ML-r²SCAN gives barium dissolved at low concentration in Ru (No. 194) a heat of solution from its element of 6.11 eV.